compound & functional & interface energy [J/m²] \\
\hline
Ni4B3 on diamond(001) & ML-r2SCAN & 3.80 \\
ScB$_{2}$ on top of AlAs(001) & ML-r2SCAN & 1.11 \\
ZrOs on top of AlAs(110) & ML-r2SCAN & 0.90 \\
Yb$_{3}$Si$_{5}$ on top of 3C-SiC(001) & ML-r2SCAN & 2.03 \\
NbRh on top of Si(110) & ML-r2SCAN & -0.48 \\
Ti$_{3}$Pt$_{5}$ on top of ZnS(110) & ML-r2SCAN & 1.05 \\
NiGa on BP(110) & ML-r2SCAN & 1.64 \\
HfSn on top of ZnO(0001) & ML-r2SCAN & -3.23 \\
ScSb on top of BP(001) & ML-r2SCAN & 1.00 \\
YNi on β-Ga2O3(010) & ML-r2SCAN & -3.25 \\
ScNiGa$_{2}$ on top of Si(110), with Sb segregated at the interface & ML-r2SCAN & 0.78 \\
ScIr on ZnTe(001) & ML-r2SCAN & 0.57 \\
Eu on top of AlP(110) & ML-r2SCAN & -1.54 \\
WC on top of InAlP$_{2}$(110) & ML-r2SCAN & 2.42 \\
VRh on c-BN(001) & ML-r2SCAN & 3.32 \\
Mo3Si on AlGaN2(0001) & ML-r2SCAN & 1.84 \\
PdSn on top of SiGe(110) & ML-r2SCAN & 0.73 \\
ScGe on top of InAs(110) & ML-r2SCAN & -0.14 \\
Ru$_{2}$P on top of GaN(10$\bar{1}$0) & ML-r2SCAN & 1.65 \\
Y$_{2}$C on top of diamond(001) & ML-r2SCAN & 2.88 \\
RhPb on AlGaN2(000-1) & ML-r2SCAN & 2.07 \\
Rh$_{3}$Se$_{8}$ on top of AlP(001) & ML-r2SCAN & 0.66 \\
Be on top of BP(001) & ML-r2SCAN & 1.93 \\
HfNi$_{2}$Ga on top of 6H-SiC(0001) & ML-r2SCAN & 1.46 \\
TiZn2 on ZnS(001) & ML-r2SCAN & 0.43 \\
Ni$_{2}$In on top of CdZnTe$_{2}$(110) & ML-r2SCAN & 0.45 \\
PdCu on top of BAs(110) & ML-r2SCAN & 0.79 \\
ZrSi$_{2}$ on top of c-BN(110) & ML-r2SCAN & 2.83 \\
Ti$_{3}$Ga on top of ZnS(001) & ML-r2SCAN & -0.31 \\
IrSi on N-terminated diamond(111) & ML-r2SCAN & 4.96 \\
Er$_{5}$Si$_{3}$ on top of β-Ga$_{2}$O$_{3}$(001) & ML-r2SCAN & -4.09 \\
YB12 on CdZnTe2(110) & ML-r2SCAN & 1.71 \\